Neural-network predictions for materials that may not exist:

With ML-r2SCAN, we obtain for amorphous SiO2/HfO2 with an oxide layer of U, at 10.9×10¹⁴ cations/cm² (remark: a learned potential made the glass; this method failed a lab check; the HfO2 is largely crystalline) a threshold-voltage change (ΔVTH) of -0.257 V.